# A fitted model's guesses for known or invented materials

Formula	Space group	System	Theory	Surface energy γ [J m⁻²]
MoB6O12	R-3	(3-2-12) surface	ML-DFT (r2SCAN)	0.42
hexagonal Sc₂CAs(101̄0)	P6₃/mmc	-	ML-DFT (r2SCAN)	1.07
monoclinic FrCu₂ICl₂(0 0 1)	P2₁/m	-	ML-r2SCAN+rVV10	0.19
hexagonal hafnium molybdenum carbide HfMo₄C₅(202̄3)	P6₃/mmc	-	ML-DFT (r2SCAN)	3.22